| formula | space group | method | remark | result |
|---|---|---|---|---|
| amorphous Al$_2$O$_3$–P$_2$O$_5$–CaO (63.8 mol% Al$_2$O$_3$, 26.7 mol% P$_2$O$_5$, 9.5 mol% CaO) | - | ML-DFT-r2SCAN | a learned potential made the glass | static dielectric constant 6.61 |
| Sc$_2$AgFe | Pmc2$_1$ | ML-DFT-r2SCAN | - | formation energy per atom -0.07 eV per atom |
| Im-3m Ta(100) on P4/nmm WO3(001) | - | ML-r2SCAN+rVV10 with HSE06 band edges | this method failed a lab check | barrier height Φ$_{Bn}$ -0.93 eV |
| Ca$_3$TiO$_5$ | P6$_3$/mmc | ML-DFT-r2SCAN | without LO-TO splitting | highest optical phonon frequency at Γ 808 cm⁻¹ |